Predictions of a model fitted to DFT for materials that may not exist

When Ti7Sc8RuC16(1-31) (space group P-1, triclinic) is calculated with ML-r2SCAN, the vacuum work function is 3.81 eV.
When Th3Cu3BiSb5(0001) (space group P6mm, hexagonal) is calculated with ML-r2SCAN, the vacuum work function is 4.39 eV.